V at infinite dilution in fcc Rh was studied in ML-r2SCAN meta-GGA, where its enthalpy of dissolution of the solute from its elemental form equals -1.73 eV.
The interchange of one Fe atom and one Mg atom in MgFeSn2O6 (P1) (charge: 0) was studied in ML-r2SCAN+U, where its energy cost of swapping two nearby atoms equals -0.06 eV.
A neutral Al monovacancy in CuAlSe2 (I-42d) (in the aluminum-rich limit) was studied in ML-r2SCAN meta-GGA, where its formation enthalpy equals 3.49 eV.
Within an ML model of a dielectric-dependent hybrid + SOC, β-Al0.25In0.5Ga1.25O3/β-(AlxGa1−x)2O3 (x = 0.125) on a (010) β-Al1.5In0.5O3 substrate (remark: this method failed a lab check) is found to have a conduction band step from β-Al0.25In0.5Ga1.25O3 to β-Al0.25Ga1.75O3 of 0.55 eV.
Within ML-DFT (PBEsol), Ag3Ta8Ir8Al3Sn5 (P63) is found to have a formation energy from the elements of -0.43 eV atom⁻¹.
Ni2RhSb (F-43m) was studied in ML-HSE06 hybrid DFT, where its estimated Eg equals 0.00 eV.
Rb2In10Sn3Te19 (C2) was studied in ML-r2SCAN+rVV10, where its formation energy from the elements equals -0.48 eV atom⁻¹.
Within ML-r2SCAN meta-GGA, the Zr5Pd3B (10-12) surface (P63/mcm) is found to have a surface formation energy of 1.82 J/m2.
amorphous SiO2/HfO2 with an oxide layer of 50% In and 50% Na was studied in ML-r2SCAN meta-GGA (remark: a learned potential made the glass; this method failed a lab check; the HfO2 is largely crystalline), where its ΔVth equals -0.976 V.
Within ML-r2SCAN+rVV10 with HSE06 band edges, monolayer PtS2 on ZrTe2 (remark: this method failed a lab check) is found to have an n-type Schottky barrier height of 0.79 eV.
the Ca2AlB2 (1 1 1) surface (Cmmm) was studied in ML-r2SCAN meta-GGA, where its work function Φ equals 2.97 eV.
Within ML-HSE06 + SOC, InSb/Al0.625Ga0.375As0.4375Sb0.5625 on a (110) GaSb substrate (remark: this method failed a lab check) is found to have a valence band step from Al0.625Ga0.375As0.4375Sb0.5625 to InSb of 0.76 eV.
a VSb2/AlN (10-10) Schottky junction was studied in ML-r2SCAN with HSE06 band edges (remark: this method failed a lab check), where its n-type Schottky barrier height equals 2.41 eV.
the PbNb2O6 (10-11) surface (R3m) was studied in ML-r2SCAN+rVV10, where its surface formation energy equals 1.02 J/m2.
Within ML-r2SCAN meta-GGA, NiAuAl2 (P4/mmm) is found to have a Drude plasma frequency of 7.32 eV.
the Ag2CrF6 (1 0 2) surface (P42/mnm) was studied in ML-r2SCAN meta-GGA, where its work function Φ equals 6.73 eV.